Formula, Space group, System, Functional, Result
Na3CrF6 (sodium hexafluorochromate(III)), No. 12, -, ML-DFT-HSE06, estimated band gap 5.93 eV
HgZn3S4, No. 157, "interstitial Zn (Zn_i) diffusion, ion charge: 1, path: the easiest", ML-r2SCAN on a learned potential's paths, migration barrier 0.68 eV